Properties predicted by machine learning for known or invented materials (not simulated directly):

Li2CdSnTe2Se2 (Fmm2) by ML-r²SCAN+rVV10 (remark: without LO-TO splitting) → ω_max(Γ) 336 1/cm
rubidium potassium chloride (Rb5KCl6) (C2/m) by ML-HSE06 → estimated energy band gap 6.39 eV
cobalt aluminum fluoride (CoAlF6) (Fm-3m) by ML-r2SCAN → valence-band hole effective mass 7.4 m_e
junction between Ga0.9375Al0.0625Sb and AlSb0.75P0.25, pseudomorphic on AlAs0.5Sb0.5(001) by ML-HSE06 + spin-orbit coupling (remark: this method failed a lab check) → valence band offset ΔEv (positive if lower in AlP0.25Sb0.75) 0.69 eV
LaAlTeS (P21/c), vacant aluminum site (VAl) by ML-r²SCAN with HSE06 band edges (remark: further charges may be stable) → (0/-) defect level above the top of the valence band 0.22 eV
Nb2NiRuSn2 intermetallic (I-42d), aluminum at the tin position (AlSn), in the growth that favours it most by ML-r²SCAN with HSE06 band edges (remark: further charges may be stable) → formation energy for EF in the middle of the band gap 1.07 eV
V2Ga5/InP (100) Schottky contact by ML-r²SCAN with HSE06 band edges (remark: this method failed a lab check) → Schottky barrier height for electrons 0.35 eV
Sc0.9Hf0.1O1.55/1L-WSe2 gate stack by ML-r²SCAN with hybrid band edges (remark: a learned potential made the glass; this method failed a lab check) → conduction band discontinuity (barrier for electrons) 1.98 eV